# Properties predicted by machine learning for real and hypothetical materials

When K2NaAgTe2 (Ibam) is calculated with ML-r²SCAN, the r2SCAN gap without SOC is 1.95 eV.